YScS3 (space group Pnma)
functional: ML-HSE06 hybrid DFT
remark: without LO-TO splitting
highest-frequency Γ mode without LO–TO splitting: 372 cm^-1

Rh (111)/BaWO<sub>4</sub> (101) (scheelite structure) interface
functional: ML-r2SCAN+rVV10 with HSE06 band edges
barrier height Φ<sub>Bn</sub>: 2.7 eV

BaSr2CaGe (space group P4/mmm)
functional: ML-r2SCAN meta-GGA
plasma frequency: 1.8 eV

cubic RbCl (100)/monoclinic Ta<sub>2</sub>O<sub>5</sub> (110)
functional: ML-r2SCAN+rVV10
remark: this method failed a lab check
interface separation energy: 0.6 J m-2